Estimates, from a fitted model

Columns: ML-estimated thermal conductivity [W/(m K)]; ML-estimated Debye temperature [K]; ML-estimated formation energy [eV/atom]
Ca₄GdBi₃O₁₀ | 1.26 315 -2.51
La₃Al₅O₁₂ | 6.8 576 -3.62
BaSr₄Au₂O₈ | 1.86 324 -2.24
Co₁.₀₇Mg₁.₉₃Ge₀.₇₅Sb₀.₂₅ | 10.2 395 -0.30
Nb₂.₉₉Ta₀.₀₁Ge | 13.6 302 -0.29
Sr₄Zr₃Se₁₀ | 0.85 241 -1.87
Ta₂Ni₇H₈O₁₆ | 3.38 513 -1.59
VCoGe | 8.7 460 -0.35
Ba3Tl2F8 | 1.02 197 -3.35
MnCl | 2.65 231 -1.04
monoclinic NaAs₂ [P2₁/c] | 1.23 225 -0.32
Ag₁.₉Co₀.₁SO₃ | 0.82 201 -0.88
monoclinic CuV₅S₈ [C2] | 2.58 381 -1.03
RbH₄Ru₃S₃N₃O | 3.35 249 -0.39
Sm(AgO)₃ | 1.11 224 -1.46
NaLu(WS₄)₂ | 1.64 201 -0.98